Formula & Symmetry & Functional & Remark & Result \\
\hline
Sn₂Ge₈Te₄Se₁₁S₈ & Cc & ML-r2SCAN+rVV10 & - & Young's modulus 23.1 GPa \\
Mn5Si3-type Ti₅Si₃(101̄0)–Au(001) interface & - & ML-r2SCAN+rVV10 & this method failed a lab check & contact angle 0 degrees \\
CuAlSb₄ & P2₁/c & ML-r2SCAN & - & plasmonic quality −ε1/ε2 at 633 nm 0.08 \\
Ag₃Sb₂ & P3̄m1 & ML-r2SCAN & - & width of hyperbolic range 0.000 eV \\